non-crystalline Lu0.45Zn0.28Si0.2Al0.07O1.46 by ML-r2SCAN (remark: a learned potential made the glass) => static dielectric constant 12